# Machine-learning estimates for possibly hypothetical materials (not first-principles results)

When the HgMgSe (6.25% Hg)–MgSe heterointerface, (001) orientation, at the in-plane lattice constant of InP is calculated with ML-HSE06 + SOC (remark: this method failed a lab check), the conduction band offset (MgSe relative to Hg₀.₀₆₂₅Mg₀.₉₃₇₅Se) is 0.32 eV.
When the InGaAs (62.5% In)–ZnCdSe (62.5% Zn) heterointerface, (110) orientation, at the in-plane lattice constant of In₀.₇₅Ga₀.₂₅As is calculated with ML-HSE06 + SOC (remark: this method failed a lab check), the conduction band offset (Zn₀.₆₂₅Cd₀.₃₇₅Se relative to In₀.₆₂₅Ga₀.₃₇₅As) is 0.36 eV.
When the AlAs₀.₁₂₅P₀.₈₁₂₅Sb₀.₀₆₂₅–AlGaAs (93.75% Al) heterointerface, (001) orientation, at the in-plane lattice constant of AlP is calculated with ML-HSE06 + SOC (remark: this method failed a lab check), the conduction band offset (Al₀.₉₃₇₅Ga₀.₀₆₂₅As relative to AlAs₀.₁₂₅P₀.₈₁₂₅Sb₀.₀₆₂₅) is 0.18 eV.
When In0.8125Al0.1875As/In0.25Al0.75As0.6875Sb0.3125 on In0.375Al0.625As(001) is calculated with ML-HSE06 + SOC (remark: this method failed a lab check), the conduction band offset (In₀.₂₅Al₀.₇₅As₀.₆₈₇₅Sb₀.₃₁₂₅ relative to In₀.₈₁₂₅Al₀.₁₈₇₅As) is 0.84 eV.
We ran ML-HSE06 + SOC on the Ge–Al₀.₄₃₇₅Ga₀.₅₆₂₅As₀.₇₅P₀.₂₅ heterointerface, (110) orientation, at the in-plane lattice constant of Si₀.₇₁₈₇₅Ge₀.₂₈₁₂₅ (remark: this method failed a lab check) and found that its conduction band offset (Al₀.₄₃₇₅Ga₀.₅₆₂₅As₀.₇₅P₀.₂₅ relative to Ge) is 0.10 eV.
When the InAlP (68.75% In)–AlAs₀.₃₇₅P₀.₅₆₂₅Sb₀.₀₆₂₅ heterointerface, (001) orientation, at the in-plane lattice constant of GaAs is calculated with ML-HSE06 + SOC (remark: this method failed a lab check), the conduction band offset (AlAs₀.₃₇₅P₀.₅₆₂₅Sb₀.₀₆₂₅ relative to In₀.₆₈₇₅Al₀.₃₁₂₅P) is -0.38 eV.
We ran ML-HSE06 + SOC on the In₀.₃₇₅Ga₀.₆₂₅As₀.₈₁₂₅Sb₀.₁₈₇₅–InAlAs (50% In) heterointerface, (001) orientation, at the in-plane lattice constant of In₀.₁₈₇₅Al₀.₈₁₂₅Sb (remark: this method failed a lab check) and found that its conduction band offset (In₀.₅Al₀.₅As relative to In₀.₃₇₅Ga₀.₆₂₅As₀.₈₁₂₅Sb₀.₁₈₇₅) is 0.52 eV.
When InP/ZnS0.1875Te0.8125 on InP(001) is calculated with ML-HSE06 + SOC (remark: this method failed a lab check), the conduction band offset (ZnS₀.₁₈₇₅Te₀.₈₁₂₅ relative to InP) is 0.82 eV.
We ran ML-HSE06 + SOC on the InGaAs (75% In)–AlAsSb (75% Sb) heterointerface, (001) orientation, at the in-plane lattice constant of InAs (remark: this method failed a lab check) and found that its conduction band offset (AlAs₀.₂₅Sb₀.₇₅ relative to In₀.₇₅Ga₀.₂₅As) is 1.23 eV.
When the SiGe (12.5% Ge)–SiGe (87.5% Ge) heterointerface, (001) orientation, at the in-plane lattice constant of Si₀.₇₅Ge₀.₂₅ is calculated with ML-HSE06 + SOC (remark: this method failed a lab check), the conduction band offset (Si₀.₁₂₅Ge₀.₈₇₅ relative to Si₀.₈₇₅Ge₀.₁₂₅) is 0.39 eV.
We ran ML-HSE06 + SOC on Al0.875Ga0.125Sb/AlAs0.3125Sb0.6875 on GaSb(001) (remark: this method failed a lab check) and found that its conduction band offset (AlAs₀.₃₁₂₅Sb₀.₆₈₇₅ relative to Al₀.₈₇₅Ga₀.₁₂₅Sb) is -0.22 eV.
We ran ML-HSE06 + SOC on the InAlN (25% In)–InAlN (18.75% In) heterointerface, (0001) orientation, at the in-plane lattice constant of GaN (remark: this method failed a lab check) and found that its conduction band offset (In₀.₁₈₇₅Al₀.₈₁₂₅N relative to In₀.₂₅Al₀.₇₅N) is 0.26 eV.